Compound & Symmetry & Functional & low-frequency dielectric constant \\
\hline
hexagonal Fr3Mo2Cl9 & P63/mmc & ML-r²SCAN+U+rVV10 and HSE06 & 5.39 \\
monoclinic SiPN3 & P21 & ML-r2SCAN & 7.3 \\
monoclinic SrZnO2 (strontium zinc oxide) & Pm & ML-HSE06 & 11.5 \\
CuVO4 & P-1 & ML-HSE06 & 16.5 \\
monoclinic ordered Zn0.5Cd0.5Te0.5Se0.5 & P21 & ML-r²SCAN and r²SCAN+rVV10 & 10.2 \\
monoclinic Ba2ScV3O11 & P21/c & ML-r2SCAN & 13.3 \\
triclinic ZnInGaTeS3 & P1 & ML-r²SCAN and r²SCAN+rVV10 & 9.7 \\
rhombohedral KAlSiO4 & R3c & ML-r2SCAN & 5.40 \\
cubic CaLa2O4 & Fd-3m & ML-r2SCAN & 17.3 \\
La2CuSbSe5 & Pnma & ML-r²SCAN+rVV10 & 38.9 \\
Li4VCuO4F2 & C2/m & ML-r²SCAN+U and HSE06 & 12.8 \\
triclinic AlHfBO5 & P-1 & ML-r2SCAN & 12.9 \\